Estimated by a model fitted to DFT

## 4H-SiC (space group P63mc), Be on Si's site next to Mg on C's site
ML-estimated hybrid DFT (HSE06) results
remark: shallow levels aren't counted
(0/-) thermodynamic transition level above the valence band edge: 1.75 eV

## tetragonal SrTiO3 (space group I4/mcm), P on O's site next to Sn on Ti's site
estimated hybrid DFT (HSE06) results
remark: shallow levels aren't counted
(3+/+) thermodynamic transition level above the valence band edge: 1.93 eV

## fluorite calcium difluoride, nitrogen-on-fluorine substitution next to interstitial nitrogen
ML-hybrid DFT (HSE06) results
complex binding energy (energy released on pairing) for N_F (q = 0) + Nᵢ (q = 0) -> (N_F–Nᵢ) (q = 0): 2.9 eV

## fluorite-type cobalt disilicide (space group #225), V_Si-mediated Zr_Si diffusion
estimated DFT (r2SCAN) results
migration barrier: 2.18 eV

## molybdenite (moly disulfide) (space group #194), carbon-on-molybdenum substitution next to a chlorine-on-sulfur substitution
ML-hybrid DFT (HSE06) results
remark: shallow levels aren't counted
(0/-) thermodynamic transition level above the valence band edge: 0.61 eV

## elemental silicon, substitutional fluorine atom next to interstitial nickel
ML-hybrid DFT (HSE06) results
complex binding energy (energy released on pairing) for p-type limit, EF = Ev: 0.39 eV

## diamond-cubic Ge (space group Fd-3m), interstitial Li next to interstitial O
surrogate hybrid DFT (HSE06) results
complex binding energy (energy released on pairing) for EF = Ev + Eg/2: 0.38 eV

## θ-Al2O3 (space group C2/m), Be on Al's site next to a vacancy of Al
ML-estimated hybrid DFT (HSE06) results
complex binding energy (energy released on pairing) for Be_Al (q = -1) + V_Al (q = -2) -> (Be_Al–V_Al) (q = -3): -0.6 eV